Estimated by a model fitted to DFT

alpha-GaN, nearest-neighbour configuration of one Na atom in place of a host Ga atom and Li at a site normally held by Ga by ML-estimated HSE06 => charge-conserving binding energy for Li_Ga(0) + Na_Ga(0) → Li_Ga–Na_Ga(0) 1.82 eV
4H-SiC [P63mc], Si on C's site next to vanadium (V, which isn't a vacancy) on C's site by estimated HSE06 => binding energy for neutral pair from neutral constituents (energy released on pairing) 0.22 eV
HfO2, In(i)^+3, polar orthorhombic by estimated HSE06 => migration barrier 2.17 eV
θ-Al2O3, Sb_int carrying total charge +3 by ML-estimated HSE06 => migration barrier 1.43 eV